Estimates, from a fitted model

For each compound: ML-estimated hardness [HV]; ML-estimated thermal conductivity [W/(cm K)]; ML-estimated isotropic shear modulus [GPa]; ML-estimated energy of formation [eV per atom]; ML-estimated volume per atom [Å³]
Zr4N3 = 1300 0.203 116 -1.72 13.65
Sr3MgTa2O9 = 1200 0.0298 88 -3.34 12.82
magnesium methanide = 800 0.203 88 -0.06 13.51
Ta4AlO3 = 900 0.086 99 -1.63 12.93
RbLaP4O12 = 545 0.0212 27.6 -2.79 14.17
Mn2Mo = 900 0.103 100 -0.05 13.00
Fe(HO)3 = 420 0.0479 40.8 -1.26 8.04
InNi5 = 370 0.328 65 -0.10 12.34
CsGdO2 = 360 0.0218 38.6 -2.91 19.42
Fm-3m CrIrFeCoNi = 220 0.215 94 -0.12 12.25
SnPb2O6 = 681 0.142 62 -1.24 13.06
Zr0.7Nb0.3B = 2000 0.55 159 -0.92 12.49
YIn2Au4 = 300 0.189 26.0 -0.51 19.75
P63/mmc AuSi = 400 0.365 35.9 -0.05 17.38
Ce0.09Gd0.91 = 75 0.054 21.4 -0.09 33.3
AgSn = 110 0.55 20.5 -0.01 22.2
P42/mnm Zr1.07Pt2Sn1.93 = 503 0.108 39.5 -0.82 19.30
AlSb4N3 = 350 0.090 31.2 -0.05 19.14
Y2ZnSi2 = 715 0.175 68 -0.77 20.3
C3N = 1600 0.364 34.5 0.19 11.20
Al2Fe0.25Mn2.75Si3 = 900 0.0434 88 -0.32 12.95
K4Hf5O12 = 900 0.0476 75 -3.33 14.47
CsPrSc4Se6S2 = 300 0.0125 28.3 -2.00 26.0
Ir0.978Mo0.0234W0.0026Al0.006Ni0.006As = 800 0.071 76 -0.30 15.65